Machine-learning estimates for materials that may not exist

Calculations on BeTe(001) with a ZrRu overlayer with ML-r2SCAN with HSE06 band edges (remark: this method failed a lab check) yield an Ec − EF at the interface of 1.72 eV.
With ML-r2SCAN with HSE06 band edges, we obtain for ScNiSi on Si(001), with segregated Ba (remark: this method failed a lab check) an Ec − EF at the interface of 0.21 eV.
With ML-r2SCAN with HSE06 band edges, we obtain for LuB2 on 4H-SiC(000-1) (remark: this method failed a lab check) an Ec − EF at the interface of 1.08 eV.
Calculations on F-terminated diamond(111) with a ZrH overlayer with ML-r2SCAN with HSE06 band edges (remark: this method failed a lab check) yield an Ec − EF at the interface of 0.59 eV.
Calculations on LaPd5 on 4H-SiC(0001) with ML-r2SCAN with HSE06 band edges (remark: this method failed a lab check) yield an Ec − EF at the interface of 1.44 eV.
With ML-r2SCAN with HSE06 band edges, we obtain for InGaAs2(001) with a TiCr2 overlayer (remark: this method failed a lab check) an Ec − EF at the interface of -0.06 eV.
With ML-r2SCAN with HSE06 band edges, we obtain for WRh3 on ZnS(001) (remark: this method failed a lab check) an Ec − EF at the interface of 1.30 eV.
Calculations on Y5Sn3 on ZnO(0001) with ML-r2SCAN with HSE06 band edges (remark: this method failed a lab check) yield an Ec − EF at the interface of -0.50 eV.
Calculations on H-terminated diamond(111) with a TiCr2 overlayer with ML-r2SCAN with HSE06 band edges (remark: this method failed a lab check) yield an Ec − EF at the interface of 4.24 eV.
With ML-r2SCAN with HSE06 band edges, we obtain for ZrC on O-terminated diamond(001) (remark: this method failed a lab check) an Ec − EF at the interface of 3.47 eV.
Calculations on InGaAs2(001) with a Ni4B3 overlayer with ML-r2SCAN with HSE06 band edges (remark: this method failed a lab check) yield an Ec − EF at the interface of -0.02 eV.
With ML-r2SCAN with HSE06 band edges, we obtain for Sc5Si3 on O-terminated diamond(111) (remark: this method failed a lab check) an Ec − EF at the interface of 3.57 eV.
With ML-r2SCAN with HSE06 band edges, we obtain for AlGaN2(0001) with a MoPt2Si3 overlayer (remark: this method failed a lab check) an Ec − EF at the interface of 1.47 eV.
Calculations on CdTe(001) with a ZrIr3 overlayer with ML-r2SCAN with HSE06 band edges (remark: this method failed a lab check) yield an Ec − EF at the interface of 0.54 eV.
Calculations on AlN(000-1) with a ZrVSi overlayer with ML-r2SCAN with HSE06 band edges (remark: this method failed a lab check) yield an Ec − EF at the interface of 2.63 eV.
With ML-r2SCAN with HSE06 band edges, we obtain for AlN(0001) with a LaZn5 overlayer (remark: this method failed a lab check) an Ec − EF at the interface of 2.19 eV.
With ML-r2SCAN with HSE06 band edges, we obtain for F-terminated diamond(111) with a La5Si3 overlayer (remark: this method failed a lab check) an Ec − EF at the interface of 0.42 eV.
Calculations on Ga2AsP(001) with a ScPt overlayer with ML-r2SCAN with HSE06 band edges (remark: this method failed a lab check) yield an Ec − EF at the interface of 0.79 eV.
With ML-r2SCAN with HSE06 band edges, we obtain for Ge(110) with an Au3In overlayer (remark: this method failed a lab check) an Ec − EF at the interface of 0.70 eV.
Calculations on O-terminated diamond(111) with a VSi2 overlayer with ML-r2SCAN with HSE06 band edges (remark: this method failed a lab check) yield an Ec − EF at the interface of 2.79 eV.
With ML-r2SCAN with HSE06 band edges, we obtain for AlN(000-1) with a RhAs overlayer (remark: this method failed a lab check) an Ec − EF at the interface of 3.18 eV.
With ML-r2SCAN with HSE06 band edges, we obtain for Ge(001) with a WRh3 overlayer (remark: this method failed a lab check) an Ec − EF at the interface of 0.62 eV.
With ML-r2SCAN with HSE06 band edges, we obtain for W2B on AlGaN2(10-10) (remark: this method failed a lab check) an Ec − EF at the interface of 1.55 eV.
Calculations on 6H-SiC(000-1) with a WNi4 overlayer with ML-r2SCAN with HSE06 band edges (remark: this method failed a lab check) yield an Ec − EF at the interface of 1.13 eV.